A fitted model's guesses for possibly hypothetical materials (not first-principles results).

| Compound | Space group | Case | Functional | Remark | Result |
|---|---|---|---|---|---|
| RuO₂ in contact with ZnTe(001) | - | - | ML-r2SCAN | - | interface energy per unit area -0.50 J/m² |
| orthorhombic Sr₃MoN₄(110) | Pmn2₁ | from the bulk band edges | ML-HSE06 | - | VBM depth below vacuum 2.74 eV |
| K(110) on C(110) (diamond structure) | - | - | ML-r2SCAN+rVV10 with HSE06 band edges | - | E_c − E_F at the interface 3.64 eV |
| tetragonal Mo₂B(101)/cubic PbTe(100) interface | - | - | ML-r2SCAN+rVV10 | this method failed a lab check | work of separation 2.13 J/m² |
| triclinic Li₂Mn₅Mg₅Te₁₆ | P1 | neutral V_Te defect, Te-rich | ML-r2SCAN+U | - | defect formation enthalpy ΔH_f 0.77 eV |
| rhombohedral ZnZrO₃(0001) | R3m | - | ML-r2SCAN | - | VBM depth below vacuum 6.58 eV |
| orthorhombic Sr₂Sn(001) | Pnma | - | ML-r2SCAN+rVV10 | - | VBM depth below vacuum 2.58 eV |
| orthorhombic LaAu₃HP | Cmcm | - | ML-r2SCAN | - | plasma frequency 3.31 eV |